{"compound": "Co₃₂Si₁₅B", "space_group": "No. 6", "system": "(001) surface", "method": "ML-DFT-r2SCAN", "WF [eV]": 4.61}